# Neural-network predictions for real and hypothetical materials

Task: estimate the ML-r2SCAN+rVV10 result for Ba6Te5S [P-421m, #113].
Answer: shear modulus 19 GPa

Q: What does ML-r2SCAN meta-GGA give for an amorphous SiO2/HfO2 stack with an oxide layer whose cations are 50% gallium and 50% erbium (remark: a learned potential made the glass; this method failed a lab check; the HfO2 is largely crystalline)?
A: The threshold shift is -0.12 V.

Q: What does ML-r2SCAN meta-GGA give for the Ag2MgY6 (101) surface [Immm, #71]?
A: The work function is 3.4 eV.

Q: What does ML-r2SCAN+rVV10 with HSE06 band edges give for hexagonal GaS(0001) grown on apatite Ca5P3O12F(0001)?
A: The valence offset (film less substrate) is 1.2 eV.

Task: estimate the ML-r2SCAN meta-GGA result for ZrNi2O4 [P2/c, #13] (remark: without LO-TO splitting).
Answer: highest zone-center phonon 673 cm⁻¹

Task: estimate the ML model of a dielectric-dependent hybrid with spin–orbit coupling result for a Sr0.5Pb0.5Zr0.75Hf0.25O3/Ba0.5Sr0.5Hf0.25Ti0.75O3 heterostructure, (001) orientation, at the in-plane lattice constant of Ba0.5Pb0.5TiO3 (remark: this method failed a lab check).
Answer: electron barrier from the first layer into the second -1.3 eV

Q: What does ML-r2SCAN meta-GGA give for AuPd2Er5 [P4/ncc, #130] (remark: 4f levels left out)?
A: The predicted band gap is 0.0 eV.

Task: estimate the ML-DD-RSH-CAM result for Li on Zn's site in Zn2TeS [Cm] (remark: further charges may be stable).
Answer: transition level above valence band (0/-1) 0.0 eV

Task: estimate the ML-r2SCAN meta-GGA result for CuPt4Sr2P3 [P-4m2, #115].
Answer: formation energy -0.9 eV per atom

Task: estimate the ML model of a dielectric-dependent hybrid with spin–orbit coupling result for CaZr0.5Ge0.5O3/KSbO3 on La0.5Y0.5ScO3(001) (remark: this method failed a lab check).
Answer: electron barrier from the first layer into the second -4.0 eV

Task: estimate the ML-r2SCAN+rVV10 result for amorphous In25Se75 (remark: a learned potential made the glass).
Answer: density 5.1 g/cm³

Task: estimate the ML-r2SCAN+rVV10 result for a cubic HfW2(100)/hexagonal Sc2O2S(0001) stack (remark: this method failed a lab check).
Answer: work of separation 2.2 J/m²

Q: What does ML-r2SCAN meta-GGA give for the (111) surface of ZnGa7 [Fm-3m]?
A: The work function is 4.1 eV.

Task: estimate the ML-r2SCAN+D3 result for amorphous As33Sb67 (remark: a learned potential made the glass).
Answer: predicted gap without tail states 1.1 eV

Task: estimate the ML-r2SCAN+rVV10 result for the TiSe2 (10-11) surface [R-3m, #166].
Answer: surface energy 0.4 J/m²

Task: estimate the ML-r2SCAN+U result for W2TiNa2O6 [R-3m, #166].
Answer: predicted band gap 1.6 eV